Approximate values: calculated results with some random noise added.

Checked the approximate DFT-r2SCAN migration barrier in all three dimensions for Sb migration by the interstitial mechanism in LaAlO3 (R-3c, rhombohedral, charge +3) and got about 1.46 eV.
The value we adopt for the approximate HSE06 + SOC conduction-band edge of the second layer above that of the first layer of the Ga0.4375Al0.5625N/Al0.9375In0.0625N heterojunction, pseudomorphic on AlN(0001) is about 0.27 eV.
In approximate r²SCAN+rVV10, the work of adhesion W_adh for rigid separation associated with a 1T-TaSe2 contact to 1L HfSe2 is about 0.35 J m-2.
The approximate PBE0 result for the E_bind (isolated defects minus complex) for (Al_Zr–Ta_Hf)⁻ formed from Al_Zr⁻ + Ta_Hf⁰ of the Al_Zr–Ta_Hf center in ordered Hf0.5Zr0.5O2 (Pc, ordered alloy) is about 0.12 eV.
Q: What is the approximate r²SCAN+rVV10 with HSE06 band edges valence-band edge of the film above that of the substrate for a tetragonal ZrO2(100)/trigonal SrMg2As2(10-11) heterostructure? A: -3.24 eV.
Property: maximum saddle-point energy of jumps in which the solute moves; system: diffusion of gold-site magnesium via gold vacancies in Au (gold) (Fm-3m, fcc); approximate DFT-r2SCAN value: 0.63 eV.
Result for a crystalline Ta3NbC4/a-HfO2 gate stack (remark: a learned potential made the glass), approximate DFT-r2SCAN level, work of adhesion Wad for rigid separation: 2.74 J m-2.
